Task: estimate the ML-r²SCAN+U result for Po2O(PO4)2 (#64).
Answer: estimated energy gap 3.66 eV

Task: estimate the ML-r²SCAN+rVV10 result for KRb3Gd3Te8As (Pm).
Answer: estimated energy gap 0.65 eV